## calcite-type MgCO3(10−14)/Tl(0001) interface
ML-r2SCAN+rVV10 results
remark: this method failed a lab check
work of separation: 0.3 J/m²

## MnP-type NiGe(011)/Pd(001) interface
ML-r2SCAN+rVV10 results
remark: this method failed a lab check
work of separation: 3.4 J/m²